At the ML-r2SCAN level, LaPt₂YCa in I-4m2 shows a ħω_p of 3.11 eV.
According to ML-r2SCAN, Na₂₃N₈H(10-10) in P3m1 has a surface energy of 0.28 J/m².
According to ML-r2SCAN+rVV10, amorphous Ti₀.₈₇Si₀.₁₃O₂ (remark: a learned potential made the glass) has a formation energy per atom (E_form) of -3.24 eV atom⁻¹.
At the ML-HSE06 level, NiSc₂RuTe₂ in I-42d shows an estimated band gap Eg of 0.83 eV.
At the ML-r2SCAN level, Hf₄Fe₄Ge₃Si₄ in I4/mmm shows a ħω_p of 2.09 eV.
At the ML-r2SCAN level, Mn₂NbV₂GeTe₇(001) in P-4m2 shows a surface energy of 0.18 J/m².
According to ML-r2SCAN+rVV10, amorphous B₆₁N₂₈Ta₁₁ (mass density 2.648 g cm⁻³) (remark: a learned potential made the glass) has a formation energy per atom (E_form) of -0.50 eV atom⁻¹.
At the ML-r2SCAN level, Ca4AuGa in P4/mmm shows a G of 17.2 GPa.